Estimates, from a fitted model

Columns: ML-estimated bulk modulus [gigapascals]; ML-estimated volume per atom [Å³]; ML-estimated Debye temperature [K]
LaFe₂BrO₄ | 90 15.13 342
Co9BSb7 | 150 15.45 353
Al₂GeO₅ | 160 10.66 723
Yb₂W₃O₁₂ | 90 13.57 334
NaRh₀.₂₅Sc₀.₇₅O₂ (R3̄m) | 120 11.38 546
Zn₂Cd(PS₄)₂·2H₂O | 24 17.97 261
LiCuF₃ | 56 10.24 419
Ca₆LaCr₄Pt₃O₂₁ | 160 11.56 472
SnW6Se8 | 54 21.4 178
PbBO₂Br (I4/mmm) | 41 17.77 197
SrTi(SiO₃)₃ | 120 12.69 598
Rb₂₄Si₁₃₆ | 80 20.6 446
Li₈Mn₃Zn₂Ge₆ | 56 15.66 356
Mn₀.₄Sb₀.₆O₂ | 130 11.84 430
Ba₄LaGe₂SbAs₄ | 41 31.4 215
MgRh₂S₄ | 100 18.21 326
selenium hydride (H₂Se) | 7.9 17.22 166
Fe₀.₅₁Ni₀.₄₉ | 170 11.44 429
PrMg₉AsP₆ | 60 21.4 429
Sm₂Hf₃Mo₂O₁₅ | 130 12.88 381
EuCuGe₃ | 71 19.57 279
Nb₀.₈₈Mo₀.₁₂ (Im3̄m) | 180 17.68 274
PrGaSn | 66 25.0 293
Ni2GePt3O10 | 160 10.92 398
Ta₄C₂.₅₁₉₂Bi₀.₁₆₀₈ | 280 13.02 408
Rb₃SnBr₅ | 11 38.7 124
Ho₂BAs₃ | 80 20.5 277
Na₀.₇₂₇₅Cr₀.₂₄₂₅P₂ | 33 20.1 333
Ir0.6Rh0.4 | 320 13.95 442
BiSbS₃ (C2/c) | 34 24.7 195
Yb₃In₅O₁₂ | 170 13.18 416
Mg₀.₉₅Rh₀.₀₅ (P6₃/mmc) | 41 22.4 382